Estimates, from a fitted model

# ML-estimated band gap [eV]; ML-estimated energy of formation [eV/atom]; ML-estimated bulk modulus B [GPa]
YVPb2O6 [C2/c] 2.78, -2.4, 63
CeH2O6V2 1.59, -2.5, 108
P0.04As1.96Se3 1.92, -0.16, 18.7
CdS0.77Se0.23 2.22, -0.77, 59
BaCeAgTe2Se 1.46, -1.6, 38.4
La4TiS3.2Se0.8O4 1.18, -3.1, 86
Ho3Ta2Ni3B3S17 1.20, -1.2, 76
praseodymium magnesium indium selenide Pr3Mg4In13Se28 1.60, -1.0, 44.5
SnPb2S4 1.21, -0.49, 30.3
K2Mn0.95Te2Pb0.05 2.28, -1.0, 18.2
Dy1.6O3Tb0.4 4.88, -3.9, 150
gold(III) phosphate (AuPO4) 2.65, -1.5, 26.8
Ba5.97Sr0.03Yb2Ti4O17 3.67, -3.5, 128
potassium zinc tin selenide K2ZnSn3Se8 1.99, -0.74, 19.6
Sb8Te9S3 [No. 2] 0.54, -0.16, 34.8
P2S3 3.11, -0.25, 13.7